# Output of a DFT surrogate for real and hypothetical materials (not first-principles results)

[an ML model of a dielectric-dependent hybrid with spin–orbit coupling] junction between KNbO3 and NaSb0.75Ta0.25O3 on NdScO3(001) (remark: this method failed a lab check): hole barrier from KNbO3 into NaTa0.25Sb0.75O3 = 0.53 eV
[ML-r2SCAN+rVV10 with HSE06 band edges] P63/mmc CuS(0001) on P-31m CaSb2O6(10-11) (remark: this method failed a lab check): φBn = 0.95 eV
[ML-r2SCAN with HSE06 band edges] NbSn2 on GaN(10-10) (remark: this method failed a lab check): φBn = 0.87 eV
[ML-r2SCAN meta-GGA] SnHf (space group Pmma), (102) surface: workfunction = 4.20 eV
[ML-r2SCAN+rVV10 with HSE06 band edges] hexagonal MoS2 (0001) covered by hexagonal Hf (0001) (remark: this method failed a lab check): φBn = 0.67 eV
[ML-HSE06 with spin–orbit coupling] junction between ZnTe and ZnTe0.6875S0.3125 on Zn0.6875Cd0.3125S(110) (remark: this method failed a lab check): hole barrier from ZnTe into ZnS0.3125Te0.6875 = 0.43 eV
[ML-r2SCAN meta-GGA] Mg2Sn (space group Fm-3m), neutral Sn vacancy, Sn-rich: defect formation enthalpy ΔHf = 2.91 eV
[ML-r2SCAN meta-GGA] YTiN2 (space group P63/mmc, no. 194), (11-20)-oriented surface: adsorption energy E_ads of H at the r2SCAN level = -1.05 eV
[ML-r2SCAN+rVV10] ZnSi2N3 (space group Cmc21, no. 36): estimated electronic band gap = 1.23 eV
[ML-HSE06 hybrid DFT] FeH2V2O6·6H2O (space group P21/c, no. 14): estimated electronic band gap = 2.64 eV
[ML-r2SCAN meta-GGA] LiGdP2S6 (space group P-1, no. 2): shear modulus G = 18.3 GPa
[ML-r2SCAN+rVV10] Zn3Cu6Ge3S8O4 (space group I-4), (112) surface: surface energy γ = 0.70 J/m^2